Estimates, from a fitted model

# ML-estimated band gap [eV]; ML-estimated room-temperature thermal conductivity [W/(cm K)]; ML-estimated Debye temperature [K]; ML-estimated bulk modulus B [GPa]; ML-estimated enthalpy of formation ΔH_f [eV/atom]
Al₀.₈₇In₀.₁₃N | 4.71 0.161 788 188 -1.42
Bi₂Se₀.₀₉Te₂.₉₁ | 0.19 0.0125 161 35.0 -0.16
BBa₂O₆Sb (P2₁/c, #14) | 3.90 0.0283 358 97 -2.74
Cu₃H₁₈C₅Br₁₁N₁₁ | 2.53 0.0155 200 14.3 -0.26
CdBiIO2 | 2.57 0.0103 183 45.3 -1.13
BiMgOS₀.₈Se₀.₂ | 1.58 0.0119 254 65 -1.48
CdHg4Si6O6Br4N6 | 3.26 0.0166 267 56 -1.35
CsI0.1Br0.9 | 6.65 0.0073 142 15.3 -2.08
Cd₀.₉₆Al₀.₀₄Se (P6₃mc, #186) | 1.86 0.0406 183 54 -0.74
RbCe2Cu3S5 | 1.56 0.0106 268 53 -1.47
Tl2Te0.9S0.1Br6 | 2.07 0.00388 117 18.7 -0.62
Cd₀.₇₉Mg₀.₂₁Se | 2.18 0.0297 189 52 -0.87
FePSe₂.₆S₀.₄ | 1.33 0.0432 206 33.8 -0.34
As₂O₂₁Pb₄Se₆ | 4.16 0.0103 245 42.6 -1.16
NaNbSi2O7 | 4.53 0.0208 527 80 -2.92
KPr2Ag3S5 | 2.13 0.0077 237 53 -1.37
Rb3GeTe3 | 1.86 0.0061 135 13.9 -0.95
La₀.₄Y₁.₆S₃ | 2.37 0.0165 312 76 -2.40
Rb2AgBiCl6 | 2.67 0.00433 164 26.8 -1.48
Mg₂Ge₀.₉Si₀.₁ | 0.70 0.0426 489 54 -0.35
HgS₂Sr | 2.17 0.0087 199 41.1 -1.32
C₄Pr₄Se₃ | 1.38 0.0385 267 77 -1.20
Cs₂AgBiBr₅.₈₅I₀.₁₅ | 2.16 0.00331 136 23.4 -1.25
Fe₂Li₂Na₂O₅ | 2.17 0.0365 488 74 -1.87
Br₃MgRb | 6.33 0.0072 167 18.4 -1.96
Ba₃Bi₂Se₆ | 0.94 0.0063 188 40.3 -1.40
SrNaPS4 | 3.81 0.0133 265 29.2 -1.31
CaO₃SnSr | 2.92 0.0198 320 61 -2.62
SrAgSb₀.₉₅Te₀.₀₅ | 0.74 0.0164 230 45.4 -0.76
Co₂.₇₉Ni₀.₂₁O₄ | 1.39 0.085 515 215 -1.34
FeO₃Sr₂ | 1.52 0.0326 412 100 -2.57
AsFe₃ISe₄ | 1.33 0.0143 213 33.6 -0.35